Estimated by a model fitted to DFT

- I-42d ZnSnP2(110) grown on P-4m2 AlGaAs2(100) [zincblende (110)]: ML-r2SCAN+rVV10 work of separation 2 J/m²
- Cmcm SnSe(010) grown on Fm-3m Tl2PtCl6(100): ML-r2SCAN+rVV10 work of separation 0.3 J/m²